Estimated by a model fitted to DFT

{"compound": "monoclinic HfS3 (001)/cubic PbS (110) interface", "method": "estimated r²SCAN+rVV10", "work of separation [J m⁻²]": 0.33}
{"compound": "cubic TbNiSb (110)/cubic MgSe2 (110) interface", "method": "estimated r²SCAN+rVV10", "work of separation [J m⁻²]": 1.84}
{"compound": "cubic NbO (110)/cubic TaN (100) interface", "method": "estimated r²SCAN+rVV10", "work of separation [J m⁻²]": 1.93}
{"compound": "W(110) on Na2O(111) (antifluorite structure)", "method": "estimated r²SCAN+rVV10", "remark": "this method failed a lab check: a work of adhesion's change between two substrates", "work of separation [J m⁻²]": 0.53}
{"compound": "LaAlO3 (11−20) (rhombohedral perovskite structure)/Ti (0001) interface", "method": "estimated r²SCAN+rVV10", "remark": "this method failed a lab check: a work of adhesion's change between two substrates", "work of separation [J m⁻²]": 2.5}
{"compound": "Zr-terminated SrZrO3 (101) (orthorhombic perovskite structure)/In (101) interface", "method": "estimated r²SCAN+rVV10", "remark": "this method failed a lab check: a work of adhesion's change between two substrates", "work of separation [J m⁻²]": 0.72}
{"compound": "cubic PdCu3 (110)/cubic Cs2PtCl6 (110) interface", "method": "estimated r²SCAN+rVV10", "remark": "this method failed a lab check: work of separation", "work of separation [J m⁻²]": 0.64}
{"compound": "P4/mmm MnPd(001) on Fm-3m Pt(100)", "method": "estimated r²SCAN+rVV10", "work of separation [J m⁻²]": 5.82}
{"compound": "Fm-3m TiN(100) on Immm Nb3B4(001)", "method": "estimated r²SCAN+rVV10", "work of separation [J m⁻²]": 2.45}
{"compound": "Ti-terminated Ti2GaC (0001) (211 MAX structure)/Ce (111) interface", "method": "estimated r²SCAN+rVV10", "remark": "this method has passed no lab check, and failed one on pairs that react", "work of separation [J m⁻²]": 3}
{"compound": "cubic MgAu (100)/tetragonal TiAl (101) interface", "method": "estimated r²SCAN+rVV10", "work of separation [J m⁻²]": 2.74}
{"compound": "P63/mmc MnSb(10-11) on Fm-3m Ni(100)", "method": "estimated r²SCAN+rVV10", "work of separation [J m⁻²]": 3.18}
{"compound": "rhombohedral MgAl2Se4 (0001)/rhombohedral SbI3 (0001) interface", "method": "estimated r²SCAN+rVV10", "work of separation [J m⁻²]": 0.2}
{"compound": "cubic Nb (100)/cubic PdSb2 (100) interface", "method": "estimated r²SCAN+rVV10", "work of separation [J m⁻²]": 2.92}
{"compound": "orthorhombic CaSnO3 (010)/trigonal SrZn2P2 (10-11) interface", "method": "estimated r²SCAN+rVV10", "work of separation [J m⁻²]": 1.34}
{"compound": "hexagonal Ti3AlC2 (0001)/cubic K2O (111) interface", "method": "estimated r²SCAN+rVV10", "remark": "this method failed a lab check: work of separation", "work of separation [J m⁻²]": 0.54}